Estimates, from a fitted model

# ML-estimated enthalpy of formation [eV/at.]; ML-estimated bulk modulus K [gigapascals]; ML-estimated volume per atom [Å³ per atom]; ML-estimated melting temperature T_m [K]
Cs$_{4}$Eu$_{3}$Cl$_{10}$: -2.54 19.8 36 1016
Tl$_{3}$AuSe$_{2}$: -0.30 23.5 28 788
Sm$_{4}$Ho$_{3}$: -0.05 39.4 32 1340
Ag$_{3}$BSbP: 0.07 68 18.3 920
rhombohedral SrMg(IrO$_{3}$)$_{2}$ [#166]: -1.84 170 11.5 1593
Ba$_{9}$Ti$_{6}$CuO$_{22}$: -3.24 104 14.8 1828
Lu$_{5}$Sn$_{3}$: -0.75 72 26 2146
MnCoPt: -0.30 167 13.6 1685
SbBrO: -1.13 25.0 23 663
Cs2La4Be4O11: -3.21 80 15.1 1863
Cu3Si: -0.09 145 11.9 1219
tetragonal HoPSe$_{4}$ [#112]: -0.96 34.9 26 1165
Ba4Ge3S9Br2: -1.55 30.1 29 1269
BiTeF: -1.13 35.5 26 885
Sr$_{0.113}$Mg$_{1.017}$Sb: -0.48 40.9 28 1099
LiHg(NO3)Cl2: -0.81 20.4 17.0 527